Estimates from a network trained on simulations for materials that may not exist

ML-r²SCAN+rVV10 gives P63/mmc CrSb(0001) on P6422 TaSi2(0001), fit 2 (remark: this method failed a lab check) a work of separation of 3.30 J/m².
ML-r²SCAN+rVV10 gives K$_{2}$MgH$_{4}$ (001) (I4/mmm) deposited on RuAl (100) (Pm$\bar{3}$m) (remark: this method failed a lab check) a work of separation of 1.90 J/m².
ML-r²SCAN+rVV10 predicts that R-3m Bi2Te3(0001) on F-43m BP(110) (remark: this method failed a lab check) has a work of separation of 0.31 J/m².
ML-r²SCAN+rVV10 predicts that Pnma ZrPtGe(001) on R-3m RbLaSe2(10-14) (remark: this method failed a lab check) has a work of separation of 1.13 J/m².
ML-r²SCAN+rVV10 gives Pnma Cr3C(010) on Pnma CaTiO3(001) (remark: this method failed a lab check) a work of separation of 2.72 J/m².
ML-r²SCAN+rVV10 gives NiO (100) (Fm$\bar{3}$m) deposited on Pb (100) (Fd$\bar{3}$m), fit 3 (remark: this method failed a lab check) a work of separation of 0.80 J/m².
ML-r²SCAN+rVV10 predicts that Pnma HfSi(110) on P6/mmm YCu5(10-10) (remark: this method failed a lab check) has a work of separation of 2.95 J/m².
ML-r²SCAN+rVV10 gives PbTiO$_{3}$ (100) (P4mm) deposited on CaPdF$_{6}$ (01$\bar{1}$2) (R$\bar{3}$) (remark: this method failed a lab check) a work of separation of 1.03 J/m².
ML-r²SCAN+rVV10 gives Pnma HfSi(001) on P3121 Se(10-10) (remark: this method failed a lab check) a work of separation of 2.19 J/m².
ML-r²SCAN+rVV10 gives SrZn$_{2}$P$_{2}$ (0001) (P$\bar{3}$m1) deposited on CdS (111)B (F$\bar{4}$3m), fit 3 (remark: this method failed a lab check) a work of separation of 0.95 J/m².
ML-r²SCAN+rVV10 predicts that SrO$_{2}$ (001) (I4/mmm) deposited on MoSi$_{2}$ (001) (I4/mmm) (remark: this method failed a lab check) has a work of separation of 3.14 J/m².
ML-r²SCAN+rVV10 gives GdVO$_{4}$ (100) (I4$_{1}$/amd) deposited on LaZn$_{5}$ (0001) (P6/mmm), fit 2 (remark: this method failed a lab check) a work of separation of 1.24 J/m².
ML-r²SCAN+rVV10 gives Cu$_{3}$NbS$_{4}$ (100) (P$\bar{4}$3m) deposited on ZrSi (010) (Cmcm), fit 3 (remark: this method failed a lab check) a work of separation of 1.14 J/m².
ML-r²SCAN+rVV10 predicts that Pr$_{2}$O$_{2}$Te (103) (I4/mmm) deposited on BaO (100) (Fm$\bar{3}$m) (remark: this method failed a lab check) has a work of separation of 0.85 J/m².
ML-r²SCAN+rVV10 predicts that ScNi$_{2}$ (110) (Fd$\bar{3}$m) deposited on CuGaS$_{2}$ (110) (I$\bar{4}$2d) (remark: this method failed a lab check) has a work of separation of 2.43 J/m².
ML-r²SCAN+rVV10 predicts that R-3m Bi2Te3(0001) on R-3m Bi2Se3(0001) (remark: this method failed a lab check) has a work of separation of 0.28 J/m².
ML-r²SCAN+rVV10 predicts that Ti (0001) (P6$_{3}$/mmc) deposited on Sr$_{3}$V$_{2}$O$_{8}$ (0001) (R$\bar{3}$m) (remark: this method failed a lab check) has a work of separation of 1.70 J/m².
ML-r²SCAN+rVV10 gives InGaAs$_{2}$ (100) (P$\bar{4}$m2) [zincblende (110)] deposited on BaMg$_{2}$Bi$_{2}$ (0001) (P$\bar{3}$m1) (remark: this method failed a lab check) a work of separation of 0.73 J/m².
ML-r²SCAN+rVV10 gives Ag (100) (Fm$\bar{3}$m) deposited on AgInO$_{2}$ (01$\bar{1}$2) (R$\bar{3}$m) (remark: this method failed a lab check) a work of separation of 1.27 J/m².
ML-r²SCAN+rVV10 predicts that Pd$_{3}$S (001) (Cmcm) deposited on V$_{3}$Ge (100) (Pm$\bar{3}$n), fit 3 (remark: this method failed a lab check) has a work of separation of 4.07 J/m².
ML-r²SCAN+rVV10 gives Ba$_{3}$P$_{4}$ (110) (Fdd2) deposited on TaON (100) (P2$_{1}$/c) (remark: this method failed a lab check) a work of separation of 0.93 J/m².
ML-r²SCAN+rVV10 predicts that La (0001) (P6$_{3}$/mmc) deposited on Ba$_{2}$OTe (001) (P4/nmm) (remark: this method failed a lab check) has a work of separation of 0.61 J/m².
ML-r²SCAN+rVV10 gives AuSn (10$\bar{1}$1) (P6$_{3}$/mmc) deposited on Si$_{3}$N$_{4}$ (11$\bar{2}$0) (P6$_{3}$/m) (remark: this method failed a lab check) a work of separation of 1.90 J/m².
ML-r²SCAN+rVV10 gives BN (111)B (F$\bar{4}$3m) deposited on BaZnO$_{2}$ (0001) (P3$_{1}$21) (remark: this method failed a lab check) a work of separation of 2.96 J/m².